Surrogate-model predictions

We ran ML-predicted HSE on B on Hf's site next to N on O's site in monoclinic HfO2 (space group P21/c) and found that its binding energy (positive if they attract) (Fermi level at mid-gap) is 0.13 eV.